{"compound": "ScRh3 on an InP (100) substrate", "method": "ML-r²SCAN", "interfacial energy per unit area (γ_int) [J m⁻²]": -0.60}
{"compound": "Ti2Pd on a CdS (0001) substrate", "method": "ML-r²SCAN", "interfacial energy per unit area (γ_int) [J m⁻²]": -0.70}
{"compound": "YIn3 on a SiGe (110) substrate", "method": "ML-r²SCAN", "interfacial energy per unit area (γ_int) [J m⁻²]": 0.58}
{"compound": "Au3Zn on a Ge (111) substrate", "method": "ML-r²SCAN", "interfacial energy per unit area (γ_int) [J m⁻²]": 0.47}
{"compound": "ScRh on an InP (110) substrate", "method": "ML-r²SCAN", "interfacial energy per unit area (γ_int) [J m⁻²]": 0.17}
{"compound": "BaSi6 on a 6H-SiC (0001) substrate", "method": "ML-r²SCAN", "interfacial energy per unit area (γ_int) [J m⁻²]": 1.24}
{"compound": "LuB2 on β-Ga2O3(100)", "method": "ML-r²SCAN", "interfacial energy per unit area (γ_int) [J m⁻²]": -3.12}
{"compound": "Nb3Sn on GaAs(110)", "method": "ML-r²SCAN", "interfacial energy per unit area (γ_int) [J m⁻²]": 0.64}
{"compound": "TaSi2 on GaSb(110)", "method": "ML-r²SCAN", "interfacial energy per unit area (γ_int) [J m⁻²]": 1.53}
{"compound": "Mo8P5 on an AlN (0001) substrate", "method": "ML-r²SCAN", "interfacial energy per unit area (γ_int) [J m⁻²]": 2.31}
{"compound": "Nb4N5 on an InP (100) substrate", "method": "ML-r²SCAN", "interfacial energy per unit area (γ_int) [J m⁻²]": 1.48}
{"compound": "TaNi2 on an InGaP2 (001) substrate", "method": "ML-r²SCAN", "interfacial energy per unit area (γ_int) [J m⁻²]": 0.48}
{"compound": "VRh on a diamond (110) substrate", "method": "ML-r²SCAN", "interfacial energy per unit area (γ_int) [J m⁻²]": 3.44}
{"compound": "YNi on 3C-SiC(001)", "method": "ML-r²SCAN", "interfacial energy per unit area (γ_int) [J m⁻²]": 1.17}
{"compound": "ZrVSi on a ZnO (0001) substrate", "method": "ML-r²SCAN", "interfacial energy per unit area (γ_int) [J m⁻²]": -2.84}
{"compound": "Pt2Sn3 on a Ge (110) substrate", "method": "ML-r²SCAN", "interfacial energy per unit area (γ_int) [J m⁻²]": 0.65}
{"compound": "Pd5In3 on GaN(10-10)", "method": "ML-r²SCAN", "interfacial energy per unit area (γ_int) [J m⁻²]": 1.63}
{"compound": "TiOs on an InAs (100) substrate", "method": "ML-r²SCAN", "interfacial energy per unit area (γ_int) [J m⁻²]": 0.96}
{"compound": "Nb4N5 on O-terminated diamond(110)", "method": "ML-r²SCAN", "interfacial energy per unit area (γ_int) [J m⁻²]": -1.48}
{"compound": "PtCoO2 on a Cd2SeTe (001) substrate", "method": "ML-r²SCAN", "interfacial energy per unit area (γ_int) [J m⁻²]": -1.27}
{"compound": "WGe2 on a Si (100) substrate, with P segregation", "method": "ML-r²SCAN", "interfacial energy per unit area (γ_int) [J m⁻²]": 1.02}
{"compound": "Be5Au on a ZnO (0001) substrate", "method": "ML-r²SCAN", "interfacial energy per unit area (γ_int) [J m⁻²]": -3.88}
{"compound": "Rh on 4H-SiC(000-1)", "method": "ML-r²SCAN", "interfacial energy per unit area (γ_int) [J m⁻²]": -0.51}
{"compound": "PtGe2 on a Si (100) substrate, with Li segregation", "method": "ML-r²SCAN", "interfacial energy per unit area (γ_int) [J m⁻²]": 0.27}
{"compound": "HfW2 on a Ge (100) substrate", "method": "ML-r²SCAN", "interfacial energy per unit area (γ_int) [J m⁻²]": 0.54}
{"compound": "AuGa on a 6H-SiC (0001) substrate", "method": "ML-r²SCAN", "interfacial energy per unit area (γ_int) [J m⁻²]": 1.56}
{"compound": "ZrZn on a Ga2AsSb (001) substrate", "method": "ML-r²SCAN", "interfacial energy per unit area (γ_int) [J m⁻²]": -0.09}
{"compound": "Y3Ge5 on GaP(110)", "method": "ML-r²SCAN", "interfacial energy per unit area (γ_int) [J m⁻²]": -0.06}
{"compound": "ZrCu5 on a GaSb (110) substrate", "method": "ML-r²SCAN", "interfacial energy per unit area (γ_int) [J m⁻²]": 0.53}
{"compound": "ZrGa2 on a Si (100) substrate, with Te segregation", "method": "ML-r²SCAN", "interfacial energy per unit area (γ_int) [J m⁻²]": 1.01}
{"compound": "Pd2Ga on a Ge (111) substrate", "method": "ML-r²SCAN", "interfacial energy per unit area (γ_int) [J m⁻²]": 0.51}
{"compound": "TaPt2 on InAlAs2(110)", "method": "ML-r²SCAN", "interfacial energy per unit area (γ_int) [J m⁻²]": 0.91}